A fitted model's guesses for materials that may not exist (not first-principles results)

Calculations on the bismuth chromium fluoride Bi₁₁CrF₃₆ [C2] with ML-r2SCAN yield a hole mass of 30.9 m_e. Calculations on Nb₃SeBr₄Cl₃ [P3m1] with ML-r2SCAN+rVV10 yield a hole mass of 9.6 m_e. Calculations on ZrO(NO₂)₂ [Imm2] with ML-r2SCAN yield a hole mass of 2.18 m_e. With ML-r2SCAN+rVV10, we obtain for the lanthanum ruthenium bromide La₆RuBr₁₀ [Cm] a hole mass of 3.04 m_e. With ML-r2SCAN+rVV10, we obtain for the barium silver tantalum selenide BaAgTaSe₄ [P2₁/m] a hole mass of 1.06 m_e. With ML-r2SCAN, we obtain for the silver magnesium indium sulfide Ag₂MgIn₂S₅ [Cm] a hole mass of 0.88 m_e. Calculations on Na₄GeSe₄·14H₂O [C2] with ML-r2SCAN+rVV10 yield a hole mass of 13.4 m_e. Calculations on the tin arsenide Sn₃As₄ [P4̄3m] with ML-r2SCAN yield a hole mass of 0.43 m_e. With ML-r2SCAN+rVV10, we obtain for K₃CeCu₄NiS₆ [Cmcm] a hole mass of 3.7 m_e. With ML-r2SCAN+rVV10, we obtain for Rb6Ca2Sn6GeS12 [Cm] a hole mass of 0.91 m_e. With ML-r2SCAN+rVV10, we obtain for Ge2Se3Te [P-1] a hole mass of 1.27 m_e. Calculations on K₄Gd₃YP₁₆O₄₈ [P4/nmm] with ML-r2SCAN yield a hole mass of 13.7 m_e. Calculations on the sodium iridium oxide Na₄IrO₄ [I4/m] with ML-r2SCAN yield a hole mass of 13.7 m_e. Calculations on MnI₂O₆ [Pm] with ML-r2SCAN+U yield a hole mass of 6.1 m_e. Calculations on the calcium gold arsenide CaAu₂As₂ [P3₂21] with ML-r2SCAN yield a hole mass of 0.72 m_e. With ML-r2SCAN+rVV10, we obtain for Rb₂PtBr₃I [Amm2] a hole mass of 4.4 m_e. With ML-r2SCAN, we obtain for AgScS2 [R-3m] a hole mass of 0.58 m_e. Calculations on the sodium thallium yttrium oxide Na₄TlY₃O₈ [R3̄m] with ML-r2SCAN yield a hole mass of 2.61 m_e. Calculations on HfNb2O7 [Cm] with ML-r2SCAN+rVV10 yield a hole mass of 3.7 m_e. Calculations on the calcium cadmium tin telluride Ca₂Cd₄Sn₃Te₉ [P2₁/c] with ML-r2SCAN+rVV10 yield a hole mass of 0.48 m_e. Calculations on SrCa2Sc6O12 [P-3] with ML-r2SCAN yield a hole mass of 3.5 m_e. With ML-r2SCAN+rVV10, without spin-orbit coupling, averaged at 300 K, over all directions, we obtain for Na₉Pr₄Nb₃PtO₁₉ [Cmc2₁] a mean hole effective mass mh* of 13.7 m_e. With ML-r2SCAN+rVV10, we obtain for Ba₂SbCl [Pnma] a hole mass of 1.36 m_e. With ML-r2SCAN+rVV10, we obtain for Ge12H16CoN6O2S2 [P-1] a hole mass of 5.3 m_e. Calculations on the lithium barium molybdenum nitride LiBa₄Mo₂N₇ [P2/c] with ML-r2SCAN yield a hole mass of 4.5 m_e. With ML-r2SCAN, we obtain for the strontium copper scandium sulfide SrCuScS₃ [C2/m] a hole mass of 0.84 m_e. Calculations on BaSc₂VO₂F₈ [P1̄] with ML-r2SCAN+U yield a hole mass of 25.8 m_e. With ML-r2SCAN, we obtain for KRb₇Ba₄Ti₈O₂₄ [R3̄m] a hole mass of 5.7 m_e. Calculations on K2MnTl2SnS5 [P-42m] with ML-r2SCAN+rVV10 yield a hole mass of 1.41 m_e. Calculations on C₂₀H₁₄CuN₁₀O₁₄Te₄ [P1̄] with ML-r2SCAN+rVV10 yield a hole mass of 12.2 m_e. Calculations on the cesium potassium thallium iodide CsK₂TlI₄ [P4₂/mnm] with ML-r2SCAN+rVV10 yield a hole mass of 1.55 m_e. With ML-r2SCAN, we obtain for CaW₂Si₂O₁₀(OH)₂·5H₂O [P2₁] a hole mass of 16.2 m_e.